Surrogate-model predictions for known or invented materials (not calculations)

compound; symmetry; system; method; remark; result
RbPr₄Hg₂ClO₁₁; P2₁, No. 4; temperature: 300 K; ML-DFT-r2SCAN; -; isotopically pure lattice thermal conductivity 1.7 W/(m K)
C₉H₁₃NO₃S₂; Pmn2₁, No. 31; V_S defect; ML-DD-RSH-CAM; further charges may be stable; transition level above valence band (+1/0) 1.5 eV